Estimated by a model fitted to DFT

Q: What does ML-r²SCAN+rVV10 give for the HfC(001)/Ga(010) interface (remark: this method has passed no lab check, and failed one on pairs that react)?
A: The ideal work of separation is 2 J m⁻².

Q: What does ML-r²SCAN+rVV10 give for Ta$_{2}$N(11-2-1) grown on Hf(0001)?
A: The ideal work of separation is 4.9 J m⁻².

Q: What does ML-r²SCAN+rVV10 give for Ag(100) grown on CuAu(110)?
A: The ideal work of separation is 2.46 J m⁻².

Q: What does ML-r²SCAN+rVV10 give for P6/mmm MgB2(0001) on Pnma PtSi(011)?
A: The ideal work of separation is 2.82 J m⁻².

Q: What does ML-r²SCAN+rVV10 give for R3m GeTe(11-20) on C2/c Bi2Ti4O11(201)?
A: The ideal work of separation is 0.41 J m⁻².

Q: What does ML-r²SCAN+rVV10 give for AlGaN$_{2}$(010) [wurtzite (10-10)] grown on PtS$_{2}$(0001)?
A: The ideal work of separation is 0.47 J m⁻².

Task: estimate the ML-r²SCAN+rVV10 result for hexagonal YSi$_{2}$(11-20) grown on La$_{3}$TaO$_{7}$(110) (remark: this method failed a lab check: work of separation).
Answer: ideal work of separation 1.11 J m⁻²

Q: What does ML-r²SCAN+rVV10 give for Cmcm TaB(111) on Imm2 Cu2GeTe3(010)?
A: The ideal work of separation is 1.9 J m⁻².